| Formula | Method | Remark | Formation energy E_f [eV/atom] |
|---|---|---|---|
| amorphous Si28.7Mg10.6O46.1N14.6 | ML-r²SCAN | a learned potential made the glass | -2.41 |
| amorphous S-Se-Ge-Sb (35 at.% Se, 14 at.% Ge and 10 at.% Sb, balance S) | ML-r2SCAN+D3 | a learned potential made the glass | -0.11 |
| amorphous Si60Ge19S12Se9 | ML-r2SCAN+D3 | a learned potential made the glass | -0.25 |
| amorphous Se-As-Si (12 at.% As and 10 at.% Si, balance Se) | ML-r2SCAN+D3 | a learned potential made the glass | -0.09 |
| amorphous Si20.1Mg13.4Y5.9O56.3N4.2 | ML-r²SCAN | a learned potential made the glass | -2.93 |
| amorphous Sb8Te57Se35 | ML-r2SCAN+D3 | a learned potential made the glass | 0.06 |
| amorphous tantalum silicon magnesium oxide (Ta0.55Si0.31Mg0.14O2.135) | ML-r²SCAN | a learned potential made the glass | -2.94 |
| amorphous Si31.7Ba5.2O52.4N10.7 | ML-r²SCAN | a learned potential made the glass | -2.60 |
| amorphous silicon magnesium aluminum oxide (Si0.41Mg0.41Al0.18O1.5) | ML-r²SCAN | a learned potential made the glass | -2.97 |
| amorphous Si78La8Ta7Ti7 oxide | ML-r²SCAN | a learned potential made the glass | -3.00 |
| amorphous S-As-Si-Ge (31 at.% As, 29 at.% Si and 5 at.% Ge, balance S) | ML-r2SCAN+D3 | a learned potential made the glass | -0.24 |
| amorphous Ga-Ge-As-Se (31 at.% Ge, 19 at.% As and 10 at.% Se, balance Ga) | ML-r2SCAN+D3 | a learned potential made the glass | -0.26 |
| amorphous Si48Sc41Mg11 oxide | ML-r²SCAN | a learned potential made the glass | -3.22 |
| amorphous Se-As-Si (33 at.% As and 14 at.% Si, balance Se) | ML-r2SCAN+D3 | a learned potential made the glass | -0.15 |
| amorphous Si18.4Ti15.8Sr3.4O43.7N18.7 | ML-r²SCAN | a learned potential made the glass | -2.40 |
| amorphous Ga35S65 | ML-r2SCAN+D3 | a learned potential made the glass | -0.61 |
| amorphous silicon strontium titanium oxide (Si0.73Sr0.2Ti0.07O1.8) | ML-r²SCAN | a learned potential made the glass | -3.03 |
| amorphous As17Ga8Se75 | ML-r2SCAN+D3 | a learned potential made the glass | -0.08 |
| amorphous germanium aluminum yttrium oxide (Ge0.68Al0.24Y0.08O1.84) | ML-r²SCAN | a learned potential made the glass | -2.44 |
| amorphous Te-S-As-Si (25 at.% S, 12 at.% As and 7 at.% Si, balance Te) | ML-r2SCAN+D3 | a learned potential made the glass | -0.05 |
| amorphous Ge13Ga11Te37Se39 | ML-r2SCAN+D3 | a learned potential made the glass | -0.15 |
| amorphous Si31.8Y6.1O41N21.1 | ML-r²SCAN | a learned potential made the glass | -2.33 |
| amorphous Si59Al21La20 oxynitride with 14% N | ML-r²SCAN | a learned potential made the glass | -2.84 |
| amorphous lanthanum silicon strontium oxide (La0.36Si0.33Sr0.31O1.51) | ML-r²SCAN | a learned potential made the glass | -3.36 |
| a-GaMgON (37.2 at.% Ga, 6.1 at.% Mg, 46.5 at.% O and 10.2 at.% N) | ML-r²SCAN | a learned potential made the glass | -2.00 |
| amorphous S53Ta38Mg9 oxide | ML-r²SCAN | a learned potential made the glass | -2.51 |
| amorphous Sb10Ge7Ga3Se80 | ML-r2SCAN+D3 | a learned potential made the glass | -0.07 |
| amorphous Sb16As15Te55Se14 | ML-r2SCAN+D3 | a learned potential made the glass | 0.04 |
| amorphous Se-Si-Sb (13 at.% Si and 11 at.% Sb, balance Se) | ML-r2SCAN+D3 | a learned potential made the glass | -0.17 |
| amorphous Se-Si (14 at.% Si, balance Se) | ML-r2SCAN+D3 | a learned potential made the glass | -0.11 |
| amorphous Ge78Ta19Al3 oxynitride with 31% N | ML-r²SCAN | a learned potential made the glass | -1.75 |
| amorphous Si28.5Sc7.1O58N6.4 | ML-r²SCAN | a learned potential made the glass | -2.82 |